Approximate values: calculated results with some random noise added.

The value we adopt for the approximate r²SCAN CBM of In$_{0.5}$Ga$_{0.5}$As relative to InP of the interface of In0.5Ga0.5As on InP(001) is about -0.3 eV.
In approximate HSE06, the CBM of Ge relative to Si$_{0.25}$Ge$_{0.75}$ associated with the interface of Ge on Si0.25Ge0.75(001) (remark: the alloy is an ordered stand-in) is 0.05 eV.
With approximate r²SCAN, the CBM of Ge relative to Si for the Ge/Si(111) heterojunction is about 0.17 eV.
Our approximate HSE06 estimate of the CBM of GaP relative to Si for the interface of GaP on Si(001) is about 0.37 eV.
Estimated CBM of In$_{0.5}$Ga$_{0.5}$As relative to InP for the In$_{0.5}$Ga$_{0.5}$As-on-InP(001) heterointerface (approximate HSE06): about -0.3 eV.
Modelling the In$_{0.5}$Al$_{0.5}$As-on-In$_{0.5}$Ga$_{0.5}$As(001) heterointerface with approximate r²SCAN, one finds that the CBM of In$_{0.5}$Al$_{0.5}$As relative to In$_{0.5}$Ga$_{0.5}$As is about 0.70 eV.
The table lists the approximate HSE06 CBM of Al$_{0.5}$Ga$_{0.5}$As relative to GaAs for the Al$_{0.5}$Ga$_{0.5}$As-on-GaAs(001) heterointerface as about 0.3 eV.
[approximate HSE06] The CBM of GaP relative to Si for the GaP-on-Si(001) heterojunction is about 0.38 eV.
With approximate HSE06, the CBM of InAs relative to GaSb for the interface of InAs on GaSb(001) is about -0.90 eV.
For the CBM of Si$_{0.5}$Ge$_{0.5}$ relative to Si of the Si$_{0.5}$Ge$_{0.5}$-on-Si(001) heterojunction (remark: the alloy is an ordered stand-in), approximate r²SCAN yields about 0.08 eV.
The value we adopt for the approximate r²SCAN CBM of Al$_{0.25}$Ga$_{0.75}$As relative to GaAs of the Al$_{0.25}$Ga$_{0.75}$As-on-GaAs(001) heterointerface is about 0.3 eV.
The CBM of Ge relative to Si that approximate r²SCAN assigns to the Ge/Si(001) heterojunction is 0.29 eV.
The approximate HSE06 functional places the CBM of InAs relative to GaSb for the interface of InAs on GaSb(001) at about -0.9 eV.
Next is the Si$_{0.5}$Ge$_{0.5}$-on-Si(111) heterojunction (remark: the alloy is an ordered stand-in), where approximate r²SCAN puts the CBM of Si$_{0.5}$Ge$_{0.5}$ relative to Si at 0.07 eV.
The approximate HSE06 data give the CBM of Al$_{0.25}$Ga$_{0.75}$N relative to GaN for the Al$_{0.25}$Ga$_{0.75}$N-on-GaN(0001) heterointerface as 0.24 eV.
Our approximate r²SCAN estimate of the CBM of Al$_{0.5}$Ga$_{0.5}$As relative to GaAs for the interface of Al0.5Ga0.5As on GaAs(001) is 0.2 eV.
